Values estimated by a neural network for materials that may not exist (not first-principles results).

When the (0 0 1) HfMgSb2Mo4 surface [I4/mmm] is calculated with ML-r2SCAN+rVV10, the γ_surf is 0.7 J/m2.